crystal & space group & case & method & remark & result \\
\hline
Sr$_{3}$In$_{2}$P$_{4}$ & No. 58 & point defect In$_{P}$, Δμ at the growth limit of lowest defect ΔH$_{f}$ & ML-r2SCAN+rVV10 with HSE06 band edges & further charges may be stable & formation energy with Fermi level in mid gap 1.91 eV \\
a-Ti-Hf-Mg-O (cation ratio Ti:Hf:Mg = 60:32:8) & - & - & ML-r2SCAN+rVV10 & a learned potential made the glass & density 5.84 g/cm³ \\
ordered Cd$_{0.5}$Hg$_{0.5}$Se & No. 115 & point defect Hg$_{Cd}$, Δμ at the growth limit of lowest defect ΔH$_{f}$ & ML-r2SCAN+rVV10 with HSE06 band edges & further charges may be stable & formation energy with Fermi level in mid gap 0.04 eV \\
NiB4O7 & P6522 & (0001) surface, from the bulk band edges & ML-HSE06 & - & ionization potential 8.99 eV \\